Estimated by a model fitted to DFT

[ML-estimated r2SCAN+rVV10] CoSi2 (111) deposited on BiI3 (0001) (remark: this method failed a lab check: work of separation): work per unit area to separate the interface into two free surfaces = 0.52 J m-2
[ML-estimated r2SCAN+rVV10] Ca(111) on HfSiO4(101) (zircon structure) (remark: this method failed a lab check: a work of adhesion's change between two substrates): reversible work per unit area to separate the interface into two free surfaces = 1.62 J m-2